Read every value below as a machine-learned estimate of what the stated method would give, not as a calculation or measurement. Some random noise has been added.

If you need the binding energy (positive if they attract) (between neutral defects) for Ta_i-Li_Ge in zinc-blende SiGe (F-43m, no. 216, ordered alloy phase), ML-estimated hybrid DFT (HSE06) gives 2.5 eV.
Applied to the Pt interstitial at the junction of Pd2Si (Fe2P type) and Ge (111) (remark: an idealized interface), ML-estimated DFT (r2SCAN) gives the interfacial segregation energy as about -2.6 eV.
We report the ML-estimated r2SCAN+rVV10 relaxed separation work for Ru (0001) bonded to La2SiO5 (-101) (X1 oxyorthosilicate type) with 13.8 atoms/nm² of Cl in between (remark: this method failed a lab check: a work of adhesion's change between two substrates) as 1.1 J/m2.
[ML-estimated hybrid DFT (HSE06)] The binding energy (positive if they attract) (between neutral defects) for an yttrium–iron defect pair (Y<sub>Ti</sub>–Fe<sub>Ti</sub>) in tetragonal O<sub>3</sub>SrTi (I4/mcm, No. 140) is 0.7 eV.
The entry for a cluster of four C substituted next to a vacancy in diamond cubic Si (Fd-3m) with Au at an interstitial site attached (remark: all defects neutral) records the ML-estimated hybrid DFT (HSE06) binding energy of the added interstitial as 3.46 eV.
Density functional theory with ML-estimated DFT (r2SCAN) puts the relaxed work of separation (impurity left on the energetically preferred surface) for Nb (110) on MgO (001) (rock salt type) with 4.3 N atoms per square nanometre trapped beneath the film (remark: not checked against measurements) at 0.4 J/m2.
Entry for bromine substituting for germanium adjacent to interstitial iron in zinc-blende SiGe (ordered arrangement of the alloy atoms): ML-estimated hybrid DFT (HSE06) binding energy (positive = bound) for neutral pair from neutral constituents = 1.5 eV.
For Ga on Ca's site next to interstitial Al in CaF2 (Fm-3m), the association energy (isolated defects minus complex) for neutral pair from neutral constituents at the ML-estimated hybrid DFT (HSE06) level of theory is 2.0 eV.
The ML-estimated hybrid DFT (HSE06) value of the binding energy for neutral pair from neutral constituents (> 0 is attractive) for a vacancy of Ga next to P on O's site in InGaZnO4 (P2/m, an ordered alloy) is about 6.63 eV.
The ML-estimated hybrid DFT (HSE06) data give the binding energy (positive if they attract) (between neutral defects) for the Mo<sub>i</sub>–Li<sub>Cu</sub> center in cuprite Cu<sub>2</sub>O as 0.2 eV.
With exchange and correlation described by ML-estimated DFT (r2SCAN), the relaxed film-substrate work of separation for CoAl (110) on ZrSi (111) (FeB type) with 1.0e15 H atoms per square centimetre trapped beneath the film (remark: not checked against measurements) is 1.5 J/m2.
